Machine-learning estimates, not calculations

## C2/m BaBiO3(010)/Pm-3m BaZrO3(110) interface
ML-predicted r2SCAN+rVV10 results
work of separation: 2.36 J/m²